Properties predicted by machine learning for known or invented materials (not simulated directly).

Task: estimate the ML-DFT (r2SCAN) result for monoclinic MgV$_6$Cu$_7$ (No. 12).
Answer: hyperbolic window width 0.00 eV

Task: estimate the ML-DFT (r2SCAN) result for hexagonal PrNi$_2$H$_2$ (No. 187).
Answer: hyperbolic window width 0.00 eV

Task: estimate the ML-DFT (r2SCAN) result for hexagonal Ca$_4$SrIn$_5$Sn (No. 187).
Answer: hyperbolic window width 0.00 eV

Q: What does ML-DFT (r2SCAN) give for orthorhombic ScRuAlSi (No. 47)?
A: The hyperbolic window width is 0.00 eV.

Q: What does ML-DFT (r2SCAN) give for orthorhombic Mn$_6$IrAl (No. 38)?
A: The hyperbolic window width is 0.00 eV.

Task: estimate the ML-DFT (r2SCAN) result for Sc3Ni2Pd (P4/mmm).
Answer: hyperbolic window width 0.00 eV

Q: What does ML-DFT (r2SCAN) give for tetragonal CaScCuPt (No. 99)?
A: The hyperbolic window width is 0.00 eV.

Task: estimate the ML-DFT (r2SCAN) result for orthorhombic Ga$_6$Rh$_5$Ag (No. 71).
Answer: hyperbolic window width 0.00 eV

Q: What does ML-DFT (r2SCAN) give for tetragonal Hf$_2$Pt$_9$Ge (No. 123)?
A: The hyperbolic window width is 0.00 eV.

Task: estimate the ML-DFT (r2SCAN) result for Ag4In3Ga4 (Immm).
Answer: hyperbolic window width 0.00 eV

Q: What does ML-DFT (r2SCAN) give for trigonal La$_2$Au$_4$SnSb (No. 164)?
A: The hyperbolic window width is 0.00 eV.

Q: What does ML-DFT (r2SCAN) give for Ti2PtCu3 (Fddd)?
A: The hyperbolic window width is 0.00 eV.

Q: What does ML-DFT (r2SCAN) give for hexagonal ScZr$_2$O$_6$ (No. 191)?
A: The hyperbolic window width is 0.00 eV.

Q: What does ML-DFT (r2SCAN) give for Zn2GeAs3 (Imm2)?
A: The hyperbolic window width is 0.65 eV.

Task: estimate the ML-DFT (r2SCAN) result for monoclinic Sc$_2$Co$_3$Pd (No. 8).
Answer: hyperbolic window width 0.00 eV

Task: estimate the ML-DFT (r2SCAN) result for hexagonal YCuIn (No. 189).
Answer: hyperbolic window width 0.00 eV